Output of a DFT surrogate for materials that may not exist (not first-principles results).

ML-DFT-r2SCAN predicts that SrY$_{3}$Zn$_{15}$Ag$_{5}$Ru$_{3}$ (space group Imm2) has a plasma frequency of 3.16 eV.
ML-DFT-r2SCAN predicts that Sb$_{4}$As$_{2}$Te$_{3}$ (space group R$\bar{3}$m) has a plasma frequency of 1.17 eV.
ML-DFT-r2SCAN predicts that Sc$_{2}$Al$_{3}$In$_{2}$ (space group R$\bar{3}$m) has a plasma frequency of 3.85 eV.
ML-DFT-r2SCAN gives Y$_{3}$Ru$_{2}$Ga (space group P4/mmm) a plasma frequency of 5.00 eV.
ML-DFT-r2SCAN predicts that La3Si (space group P63/mmc) has a plasma frequency of 2.87 eV.
ML-DFT-r2SCAN gives Hf5CuAu3 (space group I4mm) a plasma frequency of 3.43 eV.
ML-DFT-r2SCAN predicts that La$_{2}$Ce$_{2}$Mg$_{2}$Sc$_{3}$Zn$_{4}$Si$_{8}$ (space group C2/m) has a plasma frequency of 1.87 eV.
ML-DFT-r2SCAN predicts that IrPt6Sn (space group P4/mmm) has a plasma frequency of 3.68 eV.
ML-DFT-r2SCAN gives Ag$_{4}$Au$_{3}$Ge$_{2}$ (space group C2/m) a plasma frequency of 5.65 eV.
ML-DFT-r2SCAN predicts that Zn$_{14}$SiAu$_{8}$ (space group P2$_{1}$2$_{1}$2$_{1}$) has a plasma frequency of 4.40 eV.
ML-DFT-r2SCAN predicts that Zr5ZnPb3 (space group P63/mcm) has a plasma frequency of 2.69 eV.
ML-DFT-r2SCAN gives RuBe$_{4}$Zn (space group F$\bar{4}$3m) a plasma frequency of 3.41 eV.